| compound | symmetry | case | method | remark | result |
|---|---|---|---|---|---|
| triclinic Ca8Ti7H4O20 | P1 | - | ML-r²SCAN+U and HSE06 | - | high-frequency relative permittivity 4.38 |
| orthorhombic Ca2RhAu intermetallic | Amm2 | - | ML-r2SCAN | - | unscreened plasma frequency 2.48 eV |
| hexagonal SrGa5 intermetallic | P6/mmm | (20-21)-oriented surface | ML-r²SCAN+rVV10 | - | vacuum work function 3.74 eV |
| rhombohedral SrMg9 intermetallic | R-3m | - | ML-r2SCAN | - | formation energy per atom -0.03 eV per atom |
| SiGe (Ge content 84.375%)/AlAs heterostructure, pseudomorphic on Si0.25Ge0.75(001) | - | - | ML-HSE06 + spin-orbit coupling | this method failed a lab check | valence band lineup (first layer measured from the second layer) 1.09 eV |
| trigonal V6W2Ir intermetallic | P-31m | - | ML-r2SCAN | - | unscreened plasma frequency 4.50 eV |
| amorphous C89H11 (at.%, 3.035 g/cc) | - | - | ML-r²SCAN+rVV10 | a learned potential made the glass | elastic modulus (E) 675 GPa |
| monoclinic CsRbPuH12N6 | C2/m | - | ML-HSE06 | - | high-frequency relative permittivity 2.93 |
| β-AlIn0.5Ga0.5O3/β-(Al0.375Ga0.625)2O3 heterostructure, pseudomorphic on β-Al0.25In0.25Ga1.5O3(001) | - | - | an ML model of a dielectric-dependent hybrid + spin-orbit coupling | this method failed a lab check | conduction band lineup (second layer measured from the first layer) 0.40 eV |
| triclinic cesium barium protactinium oxide (CsBa2PaO5) | P1 | - | ML-r2SCAN | - | m_e* 5.5 mₑ |
| rhombohedral In3O3Hf | R-3m | - | ML-r2SCAN | without LO-TO splitting | ω_max(Γ) 616 cm-1 |
| Sr3ScAsSe3 | I-43m | (310) surface | ML-r²SCAN+rVV10 | - | VBM depth below vacuum 3.85 eV |